Neural-network predictions.

Formula	Space group	System	Theory	IP [eV]
IInO6Sr	P-31c	(0001)-oriented surface	ML-r2SCAN	4.97
CeI2O	P63/mmc	(0001)-oriented surface	ML-r²SCAN+rVV10	6.33
Ge2O7Y2	C2/m	(30-1)-oriented surface	ML-r2SCAN	6.69
BaPbTe2	P4/mmm	(110) surface	ML-r²SCAN+rVV10	4.53